Values estimated by a neural network for known or invented materials.

According to ML-r2SCAN+rVV10, rhombohedral Ag$_3$Rb$_3$P$_2$ [#166] (at 300 K) has an isotopically pure lattice thermal conductivity of 0.85 W/(m K). According to ML-DFT (r2SCAN), tetragonal Mo$_4$Tl$_2$AmAcO$_{16}$ [#126] (at 300 K) has an isotopically pure lattice thermal conductivity of 0.80 W/(m K). At the ML-r2SCAN+U level, rhombohedral Zn$_3$SeO$_6$ [#148] (at 300 K) shows an isotopically pure lattice thermal conductivity of 3.9 W/(m K). At the ML-r2SCAN+rVV10 level, monoclinic Pb$_3$SrTe$_4$ [#6] (temperature: 300) shows a mean lattice thermal conductivity with one isotope of each element at 300 K by the Boltzmann equation in r2SCAN of 0.73 W/(m K). According to ML-DFT (r2SCAN), orthorhombic Ga$_2$Ca$_2$O$_5$ [#46] (at 300 K) has an isotopically pure lattice thermal conductivity of 3.9 W/(m K). At the ML-DFT (r2SCAN) level, trigonal NH$_8$F$_5$ [#147] (at 300 K) shows an isotopically pure lattice thermal conductivity of 2.04 W/(m K). According to ML-DFT (r2SCAN), tetragonal Sn$_2$Rb$_4$Br$_3$Cl$_9$ [#99] (temperature: 300) has a mean lattice thermal conductivity with one isotope of each element at 300 K by the Boltzmann equation in r2SCAN of 0.36 W/(m K). At the ML-r2SCAN+rVV10 level, orthorhombic CdCu$_2$SiTe$_2$S$_2$ [#42] shows a mean lattice thermal conductivity with one isotope of each element at 300 K by the Boltzmann equation in r2SCAN of 2.64 W/(m K). According to ML-DFT (r2SCAN), triclinic Ag$_4$Cr$_6$Na$_2$Ge$_3$S$_{18}$ [#2] has a mean lattice thermal conductivity with one isotope of each element at 300 K by the Boltzmann equation in r2SCAN of 1.27 W/(m K). At the ML-DFT (r2SCAN) level, trigonal SrGeTeO$_6$ [#149] (temperature: 300) shows a mean lattice thermal conductivity with one isotope of each element at 300 K by the Boltzmann equation in r2SCAN of 10.3 W/(m K). According to ML-DFT (r2SCAN), Ca2CuFeO3S [P4/nmm] (at 300 K) has an isotopically pure lattice thermal conductivity of 2.38 W/(m K). According to ML-DFT (r2SCAN), rhombohedral ZnMgTeS [#160] has a mean lattice thermal conductivity with one isotope of each element at 300 K by the Boltzmann equation in r2SCAN of 15.7 W/(m K). According to ML-DFT (r2SCAN), tetragonal BeNa$_2$SiS$_4$ [#82] has a mean lattice thermal conductivity with one isotope of each element at 300 K by the Boltzmann equation in r2SCAN of 1.86 W/(m K). According to ML-r2SCAN+U, AgFeNb2O7 [P-1] (at 300 K) has an isotopically pure lattice thermal conductivity of 1.73 W/(m K). According to ML-DFT (r2SCAN), triclinic Be$_3$H$_4$C$_{12}$N$_2$Cl$_3$O$_4$ [#2] (at 300 K) has an isotopically pure lattice thermal conductivity of 3.7 W/(m K). At the ML-r2SCAN+rVV10 level, K2ZnSnSe4 [P4/nbm] (at 300 K) shows an isotopically pure lattice thermal conductivity of 1.64 W/(m K).